Estimated by a model fitted to DFT

| Formula | Functional | Remark | Ideal work of separation [J/m²] |
|---|---|---|---|
| I4/mmm In(110) on Cmcm YGe3(010) | ML-predicted r²SCAN+rVV10 | - | 1.6 |
| NiSb2(101) [Pnnm]/LaOBr(001) [P4/nmm] interface | ML-predicted r²SCAN+rVV10 | this method failed a lab check: work of separation | 0.2 |
| NbAs(103) [I4_1md]/PtSb(10-10) [P6_3/mmc] interface | ML-predicted r²SCAN+rVV10 | - | 1 |
| AlF3(01-12) [R-3c]/MgSb2O6(101) [P4_2/mnm] interface | ML-predicted r²SCAN+rVV10 | - | 1.7 |
| TaN(11-20) [P-62m]/Ca(110) [Fm-3m] interface | ML-predicted r²SCAN+rVV10 | - | 2.1 |
| Co2MnGe(111) [Fm-3m]/SnO2(110) [P4_2/mnm] interface | ML-predicted r²SCAN+rVV10 | this method failed a lab check: work of separation | 2 |
| LaRh2(100) [Fd-3m]/As(0001) [R-3m] interface | ML-predicted r²SCAN+rVV10 | - | 1.8 |
| Nb(110) on TiC(110) (rock salt structure) | ML-predicted r²SCAN+rVV10 | this method has passed no lab check, and failed one on pairs that react | 5 |
| Co2MnSi(211) [Fm-3m]/Ca(100) [Fm-3m] interface | ML-predicted r²SCAN+rVV10 | - | 2.5 |
| MgB2(10-11) [P6/mmm]/ZnO2H2(010) [P2_12_12_1] interface | ML-predicted r²SCAN+rVV10 | this method failed a lab check: work of separation | 1.6 |
| Pd7Se2(001) [P2_1/c]/Ir3Si4(100) [Pnma] interface | ML-predicted r²SCAN+rVV10 | - | 3.7 |
| Co(100) [Fm-3m]/VH2(111) [Fm-3m] interface | ML-predicted r²SCAN+rVV10 | - | 3.9 |
| Au(111) on B-ended Mo2B(001) (CuAl2 structure) | ML-predicted r²SCAN+rVV10 | this method has passed no lab check, and failed one on pairs that react | 2.8 |
| Ra(110) [Im-3m]/VB(010) [Cmcm] interface | ML-predicted r²SCAN+rVV10 | - | 1.9 |
| CsAu(110) [Pm-3m]/Ba3MgNb2O9(11-20) [P-3m1] interface | ML-predicted r²SCAN+rVV10 | - | 0.8 |
| Li(110) on MoN-ended MoN(11−20) (δ-MoN structure) | ML-predicted r²SCAN+rVV10 | this method has passed no lab check, and failed one on pairs that react | 2.4 |
| P63/mcm Hf5Al3N(0001) on Fd-3m Ge(111) | ML-predicted r²SCAN+rVV10 | this method failed a lab check: work of separation | 2.8 |
| YRh2(110) [Fd-3m]/Pb(111) [Fm-3m] interface | ML-predicted r²SCAN+rVV10 | - | 2.4 |
| K(100) [Im-3m]/RuAl(111) [Pm-3m] interface | ML-predicted r²SCAN+rVV10 | - | 1.5 |
| TiSe2(0001) [P-3m1]/MgSiAs2(001) [I-42d] interface | ML-predicted r²SCAN+rVV10 | this method failed a lab check: work of separation | 0.5 |
| Si(111) [Fd-3m]/CaSb2O6(10-11) [P-31m] interface | ML-predicted r²SCAN+rVV10 | - | 2.4 |
| Cr(110) on HfGeO4(112) (scheelite structure) | ML-predicted r²SCAN+rVV10 | this method failed a lab check: a work of adhesion's change between two substrates | 2.8 |
| Ba2ZrO4(001) [I4/mmm]/KZnF3(100) [Pm-3m] interface | ML-predicted r²SCAN+rVV10 | - | 2.1 |
| Pm-3m LuPd(100) on P4/mmm CoPt(001) | ML-predicted r²SCAN+rVV10 | - | 4 |